In place of calculations or measurements, all entries below give a machine-learned model's estimate of what the named method would yield. Some random noise has been added.

The surrogate HSE06 data give the stepwise interstitial binding energy for the vacancy-centred C3V cluster in silicon with a single Na interstitial attached (remark: all defects neutral) as 4.85 eV.
System: the vacancy-centred BiBeV cluster in silicon; functional: surrogate HSE06; total binding energy (energy released on assembling the neutral cluster from isolated neutral defects): about 3.48 eV.
Within surrogate HSE06, the defect-pair binding energy (all species neutral, positive for attraction) for Re occupying one Ge site with Zr on the Si sublattice as its nearest neighbour in SiGe (F-43m) comes to about 1.6 eV.
Our surrogate r2SCAN estimate of the dopant segregation energy (positive if the dopant prefers the semiconductor interior to every interface site) for the Sb_Ge substitutional defect placed at the Hf5Ge3 (Mn5Si3 type)-on-Ge(111) interface (remark: an idealized interface) is about -1.2 eV.
Within surrogate r2SCAN+rVV10, the relaxed interfacial work of separation for Pt(111) deposited over Cl at an areal density of 7.9 nm^-2 on Li2O(111) (antifluorite structure) (remark: this method failed a lab check: a work of adhesion's change between two substrates) comes to 0.9 J/m2.
For the ZrGa (relaxed from COD 1522708)/Si(110) interface with Sb on the Si sublattice (remark: an idealized interface), surrogate r2SCAN gives the best-site segregation energy as -1.04 eV.
As for the first-neighbour pair formed by substitutional Br on the O site and the Mo interstitial in GeO2 (P42/mnm) (remark: all defects neutral), the defect-defect binding energy with surrogate HSE06 comes out at -0.9 eV.
With surrogate HSE06, the trap binding energy (last interstitial only, all species neutral, positive if trapped) for one H atom in an interstitial position attached to a dopant-vacancy complex of composition B3V in Si (Fd-3m) is 3.0 eV.
For a single S interstitial in the first coordination shell of Br occupying one O site in Al2O3 (C2/m), the complex binding energy (sum of the two neutral formation energies minus that of the neutral pair) expected from surrogate HSE06 is 2.16 eV.
